{"formula": "BeIn2Se4", "sg": "I-4", "case": "vanadium-for-beryllium substitution", "xc": "ML-HSE06", "remark": "further charges may be stable", "transition level above valence band (0/-1) [eV]": 2.49}
{"formula": "InAsSe4", "sg": "P-31c", "case": "N_Se defect", "xc": "ML-HSE06", "remark": "further charges may be stable", "transition level above valence band (0/-1) [eV]": 0.57}